Estimated by a model fitted to DFT

[surrogate r2SCAN meta-GGA] zinc-blende ZnSe, Ge interstitial migration, q = +2: migration barrier = 0.81 eV
[ML-HSE06 hybrid DFT] bixbyite In2O3 in Ia-3, La_{In}-P_{O} associate (remark: shallow levels aren't counted): (1+/1-) level relative to the valence band maximum = 2.31 eV
[ML-HSE06 hybrid DFT] beta-Ga2O3 in C2/m, Mo on Ga's site next to Ti on Ga's site (remark: shallow levels aren't counted): (1+/0) level relative to the valence band maximum = 3.53 eV
[ML-predicted HSE06 hybrid DFT] InGaZnO4 in P2/m, Cd on Zn's site next to La on Ga's site, an ordered alloy: binding energy (energy released on pairing) for neutral pair from neutral constituents = 0.06 eV
[estimated HSE06 hybrid DFT] cubic Sc2O3 in Ia-3, C_{Sc}-Cl_{O} associate (remark: shallow levels aren't counted): (4+/2+) level relative to the valence band maximum = 0.33 eV
[ML-predicted HSE06 hybrid DFT] molybdenite (MoS2) in P63/mmc, Cl_{i}-O_{i} associate (remark: shallow levels aren't counted): (1+/0) level relative to the valence band maximum = 0.9 eV
[estimated HSE06 hybrid DFT] C-type Y2O3, Si_{O}-Ta_{Y} associate (remark: shallow levels aren't counted): (8+/6+) level's depth below the conduction band minimum = 4.09 eV
[ML-estimated HSE06 hybrid DFT] tetragonal SnO, Mo interstitial migration, q = +2: migration barrier = 1.05 eV
[surrogate HSE06 hybrid DFT] m-ZrO2, Si_{Zr}-Sn_{Zr} associate (remark: shallow levels aren't counted): (0/2-) level relative to the valence band maximum = 4.02 eV
[estimated HSE06 hybrid DFT] rhombohedral AlLaO3, Si_{O}-Co_{i} associate: binding energy (energy released on pairing) for (Si_{O}–Co_{i})[1+] formed from Si_{O}[0] + Co_{i}[1+] = 1.11 eV
[ML-estimated HSE06 hybrid DFT] zinc-blende GaAs in F-43m, F_{As}-In_{Ga} associate: binding energy (energy released on pairing) for neutral pair from neutral constituents = 0.62 eV
[surrogate HSE06 hybrid DFT] CuAu-I ordered In0.5Ga0.5As in P-4m2, Ba_{In}-P_{As} associate, ordered arrangement of the alloy atoms (remark: shallow levels aren't counted): (1+/0) level relative to the valence band maximum = 0.07 eV